F-43m GaP(110) with a Fm-3m Pt(111) overlayer by ML-r2SCAN+rVV10 (remark: this method failed a lab check) → work of separation (WoS) 2.8 J m⁻²